Neural-network predictions (not calculations).

Zr2Ti2GeSi (R3m, no. 160), migration of the Si vacancy, path: the easiest by ML-r2SCAN on a learned potential's paths → E_m 2.34 eV
Im-3m Nb (110) on a Cmce KO (010) substrate by ML-r2SCAN+rVV10 (remark: this method failed a lab check) → W_sep 2.60 J m⁻²
Nb3Sc on amorphous ZrO2 by ML-DFT (r2SCAN) (remark: a learned potential made the glass) → work of adhesion W_ad for rigid separation 4.14 J m⁻²
amorphous Al65Ba24Si11 oxynitride with 29% N by ML-r2SCAN+rVV10 (remark: a learned potential made the glass) → formation energy per atom (E_form) -2.63 eV atom⁻¹
FeSeO3 (Cc, no. 9) by ML-HSE06, on the structure from r2SCAN+U → electronic contribution to the dielectric constant 3.53
SrBiGaTiO6 (R3, no. 146), Sn on the Bi site (Sn_Bi) by an ML model of the study of a defect (r2SCAN, against HSE06's band edges) (remark: further charges may be stable) → defect formation energy E_f (E_F at midgap, most favorable chemical potentials) 1.35 eV
NiSiN2 (I-42d), (001) surface, from the bulk band edges by ML-hybrid DFT (HSE06) → VBM depth below vacuum 6.66 eV
Sn3O2F2 (Pnma, no. 62) by ML-DFT (r2SCAN) → total (electronic + ionic) dielectric constant 13.6
TiFe4Ge2O12 (P2/m, no. 10), Cl on the O site (Cl_O) by ML-hybrid DFT (HSE06) (remark: further charges may be stable) → trap level E_t − E_v (+/0) 2.97 eV
non-crystalline 52.8Al2O3-28.3SiO2-14.2BaO-4.7Sc2O3 (mol%) by ML-r2SCAN with HSE06's shift (remark: a learned potential made the glass; this method failed a lab check) → estimated optical band gap E_g from the Tauc plot 6.09 eV
a-Zr69Si17Ta14 by ML-DFT (r2SCAN) (remark: a learned potential made the glass) → gravimetric density 7.40 g/cm^3
amorphous Se27S73 by ML-DFT (r2SCAN) (remark: a learned potential made the glass) → dielectric constant κ (static) 5.32
N-ended antiperovskite-type Ti3AlN (001)/Cu (001) interface by ML-r2SCAN+rVV10 (remark: this method failed a lab check) → W_sep 2.85 J m⁻²
ZnGa2Te4 (I-4, no. 82), S on the Te site (S_Te) by ML-r2SCAN+rVV10 with HSE06 band edges (remark: further charges may be stable) → trap level E_t − E_v (0/-) 1.83 eV
non-crystalline 65SnO2-11.7B2O3-11In2O3-12.3MgO (mol%) by ML-r2SCAN with HSE06's shift (remark: a learned potential made the glass; this method failed a lab check) → estimated optical band gap E_g from the Tauc plot 2.74 eV
nitrogen in tungsten at 800 K by ML-DFT (r2SCAN) → free energy of solute segregation to grain boundaries -2.78 eV